Estimates, from a fitted model

For each compound: ML-estimated band gap [electron volts]; ML-estimated Young modulus [GPa]
Cr0.92V0.08AgSe2: 0.54, 58
Mg3Sb1.8In0.2: 0.80, 41.7
Cd0.05In0.96Te0.04As0.95: 0.55, 66
B0.53C0.47N0.67: 5.29, 227
In3Si2S8Cl: 2.79, 43.9
Sr0.02Ba0.98Te: 3.29, 45.8
Rb2ZnSe2: 3.39, 26.1
Ca3Cu2(FO2)2: 1.65, 147
Na2MnO3: 1.92, 127
Gd2Zn(ClO4)2(IrO3)2: 2.16, 66
Zn0.3Ga0.7P0.8S0.2: 2.28, 125
Cd2HgSe3: 0.88, 43.2
AgCd4In5Te12: 0.95, 36.4
Ag2CdS0.6O0.4I2 (Cmc21, orthorhombic): 2.19, 21.9
Tb2WO6: 3.68, 180
In0.29Ag1.71Se2.1: 0.75, 39.8
RbAg0.04Li1.96O3H3: 4.66, 37.5
Al4GeSe7 (Pc, monoclinic): 2.98, 49.1
CrH9Br2.82Cl0.18N3: 2.45, 24.0
Cu2Zn0.87Cd0.13SnS4: 1.49, 76
SiAg3Ge2Bi3S10: 1.58, 43.2
Ca12Sb3N13: 1.50, 120
HgSNCl3O3: 3.52, 15.4
CsTa3S2O12: 3.94, 101
Rb2Nd2Ge3O10: 4.70, 99
MgSmAgI3Cl3: 3.36, 23.5
AlTlTe2: 1.27, 36.2
Te3Y2: 1.15, 55
CaNb4O11: 3.71, 142
Be2.87Zn0.13As2H4O10: 5.58, 90
Pr2CoSe2O2: 1.42, 102
H9RuC3SeBrO: 2.79, 16.9